Surrogate-model predictions

At the ML-hybrid DFT (HSE06) level, Sc on Zr's site next to a vacancy of Zr in HfZrO4 in Pc (an ordered alloy) shows a complex binding energy for (Sc(Zr)-V(Zr))[5-] formed from Sc(Zr)[1-] + V(Zr)[4-] (positive if bound) of -0.48 eV.

According to ML-hybrid DFT (HSE06), a pair made of an interstitial O atom and a substitutional S impurity at the F site (O(i)–S(F)) in fluorite CaF2 has a complex binding energy for (S(F)-O(i))[1-] formed from S(F)[0] + O(i)[1-] (positive if bound) of 2.09 eV.

At the ML-predicted hybrid DFT (HSE06) level, a pair made of interstitial O and a substitutional B impurity at the Hf site (O(i)–B(Hf)) in baddeleyite-type HfO2 shows a complex binding energy for EF at the CBM (positive if bound) of -0.24 eV.

According to estimated hybrid DFT (HSE06), a pair made of a substitutional Y impurity at the In site and a substitutional Nb impurity at the In site (Y(In)–Nb(In)) in InP has a complex binding energy for (Nb(In)-Y(In))[0] formed from Nb(In)[0] + Y(In)[0] (positive if bound) of 0.06 eV.

At the estimated hybrid DFT (HSE06) level, a pair made of a substitutional N impurity at the As site and a substitutional F impurity at the As site (N(As)–F(As)) in cubic BAs shows a complex binding energy for (F(As)-N(As))[2-] formed from F(As)[1-] + N(As)[1-] (positive if bound) of 0.92 eV.

According to surrogate hybrid DFT (HSE06), a pair made of an interstitial Na atom and a substitutional C impurity at the S site (Na(i)–C(S)) in 2H-MoS2 has a complex binding energy for EF at midgap (positive if bound) of 0.76 eV.

According to ML-hybrid DFT (HSE06), a pair made of a substitutional Sb impurity at the C site and a substitutional As impurity at the Si site (Sb(C)–As(Si)) in 4H-SiC in P63mc, #186 has a complex binding energy for (As(Si)-Sb(C))[0] formed from As(Si)[1+] + Sb(C)[1+] + 2 e⁻ (positive if bound) of 0.23 eV.

At the ML-predicted hybrid DFT (HSE06) level, a pair made of an interstitial Cu atom and a substitutional Al impurity at the Zn site (Cu(i)–Al(Zn)) in ZnO shows a complex binding energy for EF at the VBM (positive if bound) of -1.14 eV.